ZnNiP4O12 (space group #15) by ML-r2SCAN+U and HSE06 -> static permittivity 5.97
Cs4IrO4 (space group C2/m) by ML-r2SCAN+rVV10 -> static permittivity 10.0
Mn2SiS4 (space group #62) by ML-r2SCAN and HSE06 -> static permittivity 10.8
Al3Bi4Te4Au (space group #12) by ML-r2SCAN and r2SCAN+rVV10 -> static permittivity 15.9